Machine-learning estimates, not calculations

1. KAs(001) (P2₁2₁2₁) on top of PbClF(001) (P4/nmm): ML-predicted r2SCAN+rVV10 work of separation 0.31 J/m²
2. Pd₇Se₂(001) (P2₁/c) on top of ZrO₂(100) (P4₂/nmc): ML-predicted r2SCAN+rVV10 (remark: this method failed a lab check: work of separation) work of separation 0.95 J/m²